Machine-learning estimates, not calculations

monoclinic HfO2, calcium substituting for hafnium next to interstitial sodium by ML-predicted HSE06 (remark: shallow levels aren't counted) → +1/-1 ionization level above the VBM 0.96 eV